formula  functional  remark  hole barrier from the first layer into the second [eV]
KNb0.5Ta0.5O3/LaIn0.5Al0.5O3 heterojunction, pseudomorphic on BiLuO3(001)  an ML model of a dielectric-dependent hybrid+SOC  this method failed a lab check  0.31
β-Al0.5In0.25Ga1.25O3/β-AlIn0.25Ga0.75O3 on β-Ga2O3(010)  an ML model of a dielectric-dependent hybrid+SOC  this method failed a lab check  0.18
Y0.5La0.5ScO3/BaTi0.25Hf0.75O3 heterojunction, pseudomorphic on LaInO3(001)  an ML model of a dielectric-dependent hybrid+SOC  this method failed a lab check  0.13
NaSbO3/K0.5Ag0.5TaO3 on CaTiO3(001)  an ML model of a dielectric-dependent hybrid+SOC  this method failed a lab check  -1.46
β-Al0.25In0.25Ga1.5O3/β-AlIn0.25Ga0.75O3 on β-AlGaO3(001)  an ML model of a dielectric-dependent hybrid+SOC  this method failed a lab check  0.16
K0.5Na0.5TaO3/AgNbO3 on Ba0.5Pb0.5TiO3(001)  an ML model of a dielectric-dependent hybrid+SOC  this method failed a lab check  -0.92
SrSn0.75Zr0.25O3/AgSbO3 heterojunction, pseudomorphic on CaSnO3(001)  an ML model of a dielectric-dependent hybrid+SOC  this method failed a lab check  -1.28
β-In0.5Al1.5O3/β-Al0.5In0.25Ga1.25O3 heterojunction, pseudomorphic on β-AlIn0.5Ga0.5O3(001)  an ML model of a dielectric-dependent hybrid+SOC  this method failed a lab check  -0.38
β-Ga1.25Al0.75O3/β-Ga1.75In0.25O3 heterojunction, pseudomorphic on β-Al0.5Ga1.5O3(−201)  an ML model of a dielectric-dependent hybrid+SOC  this method failed a lab check  -0.29
β-Ga1.75In0.25O3/β-AlGaO3 heterojunction, pseudomorphic on β-Al1.5In0.5O3(010)  an ML model of a dielectric-dependent hybrid+SOC  this method failed a lab check  -0.02
PbTiO3/Ba0.5Ca0.5Hf0.5Ti0.5O3 on K0.5Ag0.5NbO3(001)  an ML model of a dielectric-dependent hybrid+SOC  this method failed a lab check  1.35
SrSn0.5Zr0.5O3/Y0.5La0.5ScO3 heterojunction, pseudomorphic on GdScO3(001)  an ML model of a dielectric-dependent hybrid+SOC  this method failed a lab check  -0.77